## Ga0.8In0.2O1.29N0.14/GaN heterojunction
ML-r²SCAN with hybrid band edges results
remark: a learned potential made the glass; this method failed a lab check
conduction band offset (CBO, Ga0.8In0.2O1.29N0.14 relative to GaN): -0.52 eV

## LiPbRhF6 in I4/mmm, for T = 300 K
ML-DFT-r2SCAN results
lattice thermal conductivity κl in the absence of isotopic disorder: 1.72 W/(m K)